Machine-learning estimates, not calculations

Within surrogate r2SCAN, vacancy-mediated As diffusion in SiC (space group P63mc) (4H, on Si's site, paired with a vacancy of Si, charge -1) is found to have a migration barrier of 3.76 eV.

Within ML-HSE06, the nearest-neighbour pair of the Na_Al substitutional defect and C at a site normally held by Al in α-Al2O3 (space group R-3c) is found to have a binding energy (positive if they attract) (C_Al(0) + Na_Al(-2) → C_Al–Na_Al(-2)) of 0.77 eV.

Within surrogate HSE06, an Al atom occupying a Hf site paired with a Na interstitial in monoclinic HfO2 is found to have a binding energy of the complex formed via Al_Hf(-1) + Na_i(+1) → Al_Hf–Na_i(0) of 1.06 eV.

The Pt-on-Si substitution with a single Cl interstitial as its nearest neighbour in silicon was studied in estimated HSE06 (remark: shallow levels aren't counted), where its location of ε(+1/0) above the valence band edge equals 0.58 eV.